* PrYCu6Si7Ni6 in P-6, no. 174: ML-r2SCAN least unscreened plasma energy over polarisations 2.96 eV
* ZrTa6P4 in P-6m2: ML-r2SCAN reflectance (550 nm) 53.2 %
* Hg5PdPr in P4/mmm, no. 123: ML-r2SCAN Debye temperature 152 K
* Hf6Ga10GePt in P-62m: ML-r2SCAN cohesive energy 4.75 eV/atom
* rhodium mononitride (RhN) in P63mc, no. 186: ML-r2SCAN Debye temperature of the mean phonon frequency 679 K
* ZrAg2SeS2 in C2/m, no. 12: ML-r2SCAN shifted to the HSE06 gap refractive index at long wavelengths 2.87
* BiGaO3 in R-3: ML-r2SCAN+U hole density of states mass 3.86 m_e
* Si3Co7Al2 in R-3m: ML-r2SCAN largest spin moment within a sphere 1.17 μB
* Sn5Cd2Zn5Mg3 in P-31m, no. 162: ML-r2SCAN plasmonic quality −ε1/ε2 at 633 nm 0.43
* GaAlS3 in Pnnm, no. 58: ML-r2SCAN+rVV10 Young's modulus 65 GPa
* V2AlTlO8 in C2/m, no. 12: ML-r2SCAN distance to the next valence band 0.287 eV
* Sc8As3PSe4 in R-3m, no. 166: ML-r2SCAN colour CIELAB (L*) 60.2
* ZrCu2Zn5 in Immm: ML-r2SCAN states at Fermi level with spin-orbit coupling 0.330 per eV per atom
* BaSr3Zn7Si14Pt49 in P21/m: ML-r2SCAN cohesive energy with spin-orbit coupling 5.22 eV/atom
* CuNbSr in P-62m, no. 189: ML-r2SCAN reflectance (550 nm) 54.6 %
* Fe6Ni3TeO15 in R32, no. 155: ML-r2SCAN+U estimated least direct gap 2.14 eV
* Au3Ru6ZnBe2Sc in Amm2, no. 38: ML-r2SCAN interband ε2 (2 eV) 26.6
* ZnAu4Pt2 in I4/mmm, no. 139: ML-r2SCAN colour CIELAB (L*) 81.9
* Ag4Ca3Sr9H28 in C2, no. 5: ML-r2SCAN distance to the next conduction band 0.18 eV
* Ga3Pd2Sc2 in Cmcm, no. 63: ML-r2SCAN interband ε2 (1.5 eV) 22.3
* I4H6AgN3O5 in P-1, no. 2: ML-r2SCAN+rVV10 electron density of states mass 2.31 m_e
* Zn6PdPt in P4/mmm, no. 123: ML-r2SCAN daylight through a 10 nm film 38.0 %
* In2Te2O in Imm2, no. 44: ML-r2SCAN+rVV10 bulk over shear modulus 2.01
* NiC2NH2Br in P-1: ML-r2SCAN+rVV10 and r2SCAN electron polaron binding 72 meV
* Sn3C in P-4m2, no. 115: ML-r2SCAN absorption of a small sphere in water (400 to 700 nm) 9.03 μm²/μm³
* YGa4Sb5 in Pmmn, no. 59: ML-r2SCAN+rVV10 interband ε2 (1.25 eV) 19.9
* non-crystalline Se0.72As0.19Ta0.09: ML-r2SCAN+rVV10 (remark: a learned potential made the glass) mean bond length 2.427 Å
* La6AlO6N3 in Cmcm, (100) surface: ML-r2SCAN tensile surface stress averaged over directions 0.50 N/m
* K2Rb2TaPo4Au in I-42m, no. 121: ML-r2SCAN+rVV10 electron mass (in the ab plane) 0.77 m_e
* MgNb3Cl7 in P3m1, no. 156: ML-r2SCAN+rVV10 shifted to the HSE06 gap refractive index at 589 nm (across c) 2.72
* Al3Nb5 in I4/mcm, no. 140: ML-r2SCAN isochoric specific heat at 298 K 0.330 J/(g K)
* Ca3AsN in Pnma, no. 62, at 300 K: ML-r2SCAN frequency below which heat is carried (90%) 342 cm-1